Machine-learning estimates for possibly hypothetical materials:

monoclinic Te2O5 (001)/hexagonal WSe2 (0001) heterojunction; ML-r2SCAN+rVV10 with HSE06 band edges; valence band step from the substrate to the film: -2.96 eV
orthorhombic RuAs2 (001)/hexagonal GaS (0001) heterojunction; ML-r2SCAN+rVV10 with HSE06 band edges; valence band step from the substrate to the film: 1.29 eV